Cs3SbS4 (cesium tetrathioantimonate) in Pnma, #62; ML-r2SCAN+rVV10; estimated energy band gap 2.69 eV
CeHf2Nb4Mo2S18 in C2/m, #12; ML-r2SCAN+rVV10; estimated energy band gap 0.00 eV
Ba3SrPt2 in C2/m; ML-r2SCAN+rVV10; estimated energy band gap 0.00 eV
MgSiAsP in I2_12_12_1, #24; ML-DFT-r2SCAN; estimated energy band gap 1.51 eV